As5InTe [No. 123] by ML-r²SCAN => C13 23 GPa
C26H34Cl2N2 [P-1] by ML-r2SCAN+rVV10 => cohesive energy (E_coh) 4.69 eV atom⁻¹
RbCr3PbS4 [No. 19] by ML-r2SCAN+rVV10 => negative ratio of transverse to axial strain 0.264
Y4HO7 [No. 12] by ML-r²SCAN => modulus of hydrostatic compression 136 GPa
orthorhombic YF3(010)/tetragonal Cu2HgSiTe4(110) heterostructure by ML-r2SCAN+rVV10 with HSE06 band edges => conduction-band edge of YF3 above that of Cu2HgSiTe4 3.85 eV
glassy SiO2–ZrO2–TiO2–WO3 (33 mol% SiO2, 31 mol% ZrO2, 27 mol% TiO2, 9 mol% WO3) by ML-r2SCAN+rVV10 (remark: a learned potential made the glass) => average cation coordination number 5.10
RaMn7O12 [No. 204] by ML-r2SCAN+U => interband ε2 at 3 eV 2.40
Ti2Ta4Si [No. 2] by ML-r²SCAN => C66 66.4 GPa
La2IrPt4Ga3 [No. 115] by ML-r²SCAN => lowest volume plasmon energy Ep 13.3 eV
K4SeBr3 [No. 65] by ML-HSE06 => estimated minimum direct band gap 2.65 eV
Cr2Re [No. 140] by ML-r²SCAN => spin wave (SW) bandwidth WSW 375 meV
Cs2KScI6 [No. 225] by ML-r2SCAN+rVV10 shifted to the HSE06 gap => refractive index n (λ → ∞) 1.87